Estimated by a model fitted to DFT

Compound; Functional; Ideal work of separation (W_sep) [J m⁻²]
hexagonal NbN (10-10) on a rhombohedral B13C2 (01-15) substrate; estimated r²SCAN+rVV10; 2.93
cubic Laves phase PrPt2 (111) on an orthorhombic BaPd (010) substrate; estimated r²SCAN+rVV10; 1.77